formula, space group, functional, bulk elastic modulus [GPa]
Lu2Zn2O5, "P2/m, monoclinic", ML-PBEsol, 138
ZrTi2Cu5Pd2, C2/m, ML-r2SCAN, 159